Properties predicted by machine learning for possibly hypothetical materials.

We ran ML-r2SCAN+rVV10 with HSE06 band edges on the monoclinic MoO<sub>2</sub>(10-1)/cubic C(100) interface (remark: this method failed a lab check) and found that its electron barrier is 4.36 eV. We ran ML-r2SCAN+rVV10 with HSE06 band edges on the Pd<sub>4</sub>S(100)/InN(0001)A interface (remark: this method failed a lab check) and found that its electron barrier is -0.40 eV. When the TmTl(100)/tetragonal BaTiO<sub>3</sub>(100) interface is calculated with ML-r2SCAN+rVV10 with HSE06 band edges (remark: this method failed a lab check; 4f levels left out), the electron barrier is 0.05 eV. We ran ML-r2SCAN+rVV10 with HSE06 band edges on P63/mcm Zr5Al3C(10-10) on P-4m2 AlInAs2(100) [zincblende (110)] (remark: this method failed a lab check) and found that its electron barrier is 0.36 eV.